A fitted model's guesses (not first-principles results).

formula	symmetry	theory	result
monoclinic Sr$_{5}$Mn$_{2}$O$_{9}$	C2/m	ML-r2SCAN+U	hole mass 5.4 m_e
Ni5Np2Sc2O12	C2	ML-r2SCAN+U and HSE06	electronic permittivity 4.58